Machine-learning estimates, not calculations

Calculations on NiAl(110) (Pm-3m) grown on Ni2B(101) (I4/mcm) with estimated r²SCAN+rVV10 yield an interface separation energy of 3.85 J/m^2.
With estimated r²SCAN+rVV10, we obtain for Fm-3m CoSi2(110) on I-42m Cu2WS4(001) (remark: this method failed a lab check: work of separation) an interface separation energy of 0.55 J/m^2.
With estimated r²SCAN+rVV10, we obtain for TiSi2(021) (Cmcm) grown on PtCoO2(01-12) (R-3m) an interface separation energy of 2.49 J/m^2.
Calculations on Pt2Ge(11-21) (P-62m) grown on TbMg(100) (Pm-3m) with estimated r²SCAN+rVV10 yield an interface separation energy of 3.71 J/m^2.
With estimated r²SCAN+rVV10, we obtain for Fm-3m TiC(100) on Fd-3m LaMg2(110) an interface separation energy of 2.1 J/m^2.
With estimated r²SCAN+rVV10, we obtain for Nb3Si(110) (P42/n) grown on TiB2(10-11) (P6/mmm) an interface separation energy of 4.57 J/m^2.
With estimated r²SCAN+rVV10, we obtain for Os(10-11) (P63/mmc) grown on ScSi(111) (Cmcm) an interface separation energy of 5.25 J/m^2.
Calculations on Fm-3m CsF(100) on P42/mnm SnO2(100) with estimated r²SCAN+rVV10 yield an interface separation energy of 0.31 J/m^2.
With estimated r²SCAN+rVV10, we obtain for TiO2-terminated SrTiO3(001) with a Sr(001) overlayer (remark: this method failed a lab check: a work of adhesion's change between two substrates) a work of interfacial separation per unit area of 1.94 J/m^2.
With estimated r²SCAN+rVV10, we obtain for SmRh(111) (Pm-3m) grown on Mg2V2O7(001) (P-1) (remark: this method failed a lab check: work of separation) an interface separation energy of 1.86 J/m^2.
Calculations on TaB(010) (Cmcm) grown on NaF(100) (Fm-3m) with estimated r²SCAN+rVV10 (remark: this method failed a lab check: work of separation) yield an interface separation energy of 1.5 J/m^2.
Calculations on Fm-3m LuS(100) on P63/mmc Li3As(0001) with estimated r²SCAN+rVV10 (remark: this method failed a lab check: work of separation) yield an interface separation energy of 0.76 J/m^2.
Calculations on MnIr(110) (P4/mmm) grown on CaF2(110) (Fm-3m) with estimated r²SCAN+rVV10 (remark: this method failed a lab check: work of separation) yield an interface separation energy of 0.99 J/m^2.
Calculations on P42/mnm CoF2(100) on R-3m CuRhO2(10-14) with estimated r²SCAN+rVV10 yield an interface separation energy of 1.46 J/m^2.
Calculations on LaYO3(001) (Pnma) grown on CdSnAs2(110) (I-42d) with estimated r²SCAN+rVV10 yield an interface separation energy of 1.27 J/m^2.
Calculations on P6/mmm YCu5(10-10) on P63/mmc Ru(10-10) with estimated r²SCAN+rVV10 yield an interface separation energy of 3.79 J/m^2.
Calculations on Li2Se(110) (Fm-3m) grown on Al2O3(0001) (R-3c) with estimated r²SCAN+rVV10 yield an interface separation energy of 1.47 J/m^2.
With estimated r²SCAN+rVV10, we obtain for Mg2Si(110) (Fm-3m) grown on Li3Sb(100) (Fm-3m) an interface separation energy of 0.96 J/m^2.
With estimated r²SCAN+rVV10, we obtain for V2C(111) with an Au(111) overlayer (remark: this method has passed no lab check, and failed one on pairs that react) a work of interfacial separation per unit area of 2.91 J/m^2.
Calculations on P-1 Te3SeO8(001) on R-3m RbDyS2(10-11) with estimated r²SCAN+rVV10 yield an interface separation energy of 0.4 J/m^2.
With estimated r²SCAN+rVV10, we obtain for In2Si2O7(110) (C2/m) grown on ZnCN2(110) (I-42d) an interface separation energy of 0.95 J/m^2.
Calculations on I4/mmm WSi2(110) on Pm-3m MgPd(111) with estimated r²SCAN+rVV10 yield an interface separation energy of 3.44 J/m^2.
With estimated r²SCAN+rVV10, we obtain for CsS(010) (Immm) grown on La2O3(0001) (P-3m1) an interface separation energy of 0.45 J/m^2.
With estimated r²SCAN+rVV10, we obtain for NaYS2(10-11) (R-3m) grown on RbHoS2(11-20) (R-3m) an interface separation energy of 0.7 J/m^2.
Calculations on AuZn(110) (Pm-3m) grown on Sc2S3(001) (Fddd) with estimated r²SCAN+rVV10 (remark: this method failed a lab check: work of separation) yield an interface separation energy of 0.95 J/m^2.
Calculations on Tc(0001) (P63/mmc) grown on LiTl(111) (Pm-3m) with estimated r²SCAN+rVV10 yield an interface separation energy of 2.42 J/m^2.
With estimated r²SCAN+rVV10, we obtain for Au(110) (Fm-3m) grown on YB4(110) (P4/mbm) an interface separation energy of 3.39 J/m^2.
Calculations on NbN(001) with a Li(110) overlayer with estimated r²SCAN+rVV10 (remark: this method has passed no lab check, and failed one on pairs that react) yield a work of interfacial separation per unit area of 1.68 J/m^2.
With estimated r²SCAN+rVV10, we obtain for LaPO4(010) with a Pd(001) overlayer (remark: this method failed a lab check: a work of adhesion's change between two substrates) a work of interfacial separation per unit area of 0.78 J/m^2.
With estimated r²SCAN+rVV10, we obtain for RbTbS2(10-14) (R-3m) grown on BaZnF4(010) (Cmc21) an interface separation energy of 0.62 J/m^2.
With estimated r²SCAN+rVV10, we obtain for GaAs(111)B (F-43m) grown on MnTe(0001) (P63/mmc) an interface separation energy of 0.77 J/m^2.
With estimated r²SCAN+rVV10, we obtain for Ti2AlN(0001) (P63/mmc) grown on CuAl2(110) (I4/mcm) an interface separation energy of 4.01 J/m^2.